ML estimates for known or invented materials (not first-principles results)

InTeO$_{3}$Cl [P2$_{1}$/c, no. 14], (010)-oriented surface by ML-r2SCAN+rVV10 => surface energy γ 0.52 J/m²
Al$_{4}$NiFe$_{2}$Mn [R-3m, no. 166] by ML-DFT (r2SCAN) => compression modulus 128 GPa
Sn$_{4}$AuNi$_{2}$ [R-3m, no. 166], (0001)-oriented surface by ML-DFT (r2SCAN) => WF 4.31 eV
PtPd$_{2}$B [C222$_{1}$, no. 20] by ML-DFT (r2SCAN) => estimated bandgap energy 0.00 eV
melt-quenched amorphous C$_{23}$Si$_{64}$N$_{13}$ (2.506 g/cc) by ML-r2SCAN+rVV10 (remark: a learned potential made the glass) => E-modulus 169 GPa
Sn$_{2}$MnSr$_{2}$O$_{8}$ [C2/m, no. 12] by ML-r2SCAN+U => electron effective mass 5.4 m_e
melt-quenched amorphous Si$_{42}$As$_{12}$Se$_{46}$ by ML-hybrid DFT (HSE06) (remark: a learned potential made the glass) => estimated band gap excluding tail states 2.43 eV
amorphous Te84Al16 oxide by ML-r2SCAN with HSE06's shift (remark: a learned potential made the glass; this method failed a lab check) => estimated Tauc bandgap E$_{g}$ 3.65 eV
LaPd$_{3}$ (100)/tetragonal MoO$_{2}$ (001) junction, coincidence cell 4 by ML-r2SCAN+rVV10 (remark: this method failed a lab check) => work of interfacial separation 2.52 J/m²
Ti$_{2}$HfAs [Cmcm, no. 63] by ML-DFT (r2SCAN) => estimated bandgap energy 0.00 eV
corundum-type Nb$_{2}$Mg$_{4}$O$_{9}$ by ML-DFT (r2SCAN) => electron effective mass 2.08 m_e
BaGd2Al2Rh6O16 [P-1] by ML-DFT (r2SCAN) => heat of formation -2.08 eV atom⁻¹
interface of CdTe with Cd$_{0.4375}$Hg$_{0.5625}$Te, (110) orientation, at the in-plane lattice constant of InP by ML-HSE06 + SOC (remark: this method failed a lab check) => barrier height for electrons going from CdTe to Hg$_{0.5625}$Cd$_{0.4375}$Te -0.47 eV
Y$_{2}$O$_{3}$ (110) with a V$_{2}$AlC (0001) overlayer by ML-r2SCAN+rVV10 with HSE06 band edges (remark: this method failed a lab check) => n-type Schottky barrier height 1.23 eV
Zr3Al3N [Fd-3m] by ML-DFT (r2SCAN) => free-carrier plasma frequency 2.19 eV
I4/mcm V5Si3(110) on P4/nmm SnO(001) by ML-r2SCAN+rVV10 (remark: this method failed a lab check) => work of interfacial separation 1.56 J/m²
anti-K2NiF4-type Bi$_{2}$Ca$_{4}$O, vanadium substituting for Bi by ML-r2SCAN+rVV10 with HSE06 band edges (remark: further charges may be stable) => transition level ε(0/1-) measured from the VBM 0.67 eV
HgCu$_{2}$GeS$_{4}$ [I-42m, no. 121], Br substituting for S by ML-r2SCAN with HSE06 band edges (remark: further charges may be stable) => transition level ε(1+/0) measured from the VBM 1.06 eV
Sc$_{2}$BaSi$_{3}$O$_{10}$ [P2$_{1}$/m, no. 11], La substituting for Ba, in the growth regime where the defect forms most readily by ML-r2SCAN with HSE06 band edges (remark: further charges may be stable) => ΔH$_{f}$ (E$_{F}$ = E$_{VBM}$ + E$_{g}$/2) -0.43 eV
CsAlSi16 [Fd-3m] by ML-hybrid DFT (HSE06) => ε$_{∞}$ 11.9
Ba3Zn2O5 [P-1] by ML-DFT (r2SCAN) => estimated bandgap energy 2.67 eV
NbSi$_{2}$ (0001)/Sr$_{3}$Sn$_{2}$O$_{7}$ (100) junction by ML-r2SCAN+rVV10 (remark: this method failed a lab check) => work of interfacial separation 1.12 J/m²
Mn6Fe3Ir2 [Cm] by ML-r2SCAN, quasi-harmonic to first order => average linear CTE at 300 K (r2SCAN) 11.8 ppm/K
Hf4CaP4 [I4/m], (121) surface by ML-RPBE => DFT-RPBE adsorption energy E$_{ads}$ of N -1.75 eV
As$_{2}$Te$_{3}$ (001) on Cd$_{2}$Ge (111) [Fm-3m] by ML-r2SCAN+rVV10 with HSE06 band edges => barrier height for holes going from As$_{2}$Te$_{3}$ to Cd$_{2}$Ge -0.28 eV
LaNa$_{2}$SbS$_{4}$ [P1, no. 1] by ML-DFT (r2SCAN) => ε$_{∞}$ 6.03
PdAg/amorphous HfO$_{2}$ interface by ML-DFT (r2SCAN) (remark: a learned potential made the glass; this method failed a lab check) => eWF 4.48 eV
Al$_{6}$Ge$_{5}$ (10-11) on AlP (110) by ML-r2SCAN+rVV10 with HSE06 band edges => barrier height for holes going from Al$_{6}$Ge$_{5}$ to AlP 1.36 eV
melt-quenched amorphous 24.2In$_{2}$O$_{3}$-44.7ZnO-31.1SiO$_{2}$ (mol%) by ML-DFT (r2SCAN) (remark: a learned potential made the glass) => low-frequency dielectric constant 11.7
La6Sc6Sn2N3O5 [Cmcm], (011) surface by ML-RPBE => DFT-RPBE adsorption energy E$_{ads}$ of O -2.88 eV
AlSrLi$_{2}$F$_{7}$ [Imma, no. 74] by ML-r2SCAN+U (remark: without LO-TO splitting) => top zone-centre optical mode 677 1/cm
Mg3ZrZn4 [P4/mmm] by ML-DFT (r2SCAN) => heat of formation -0.16 eV atom⁻¹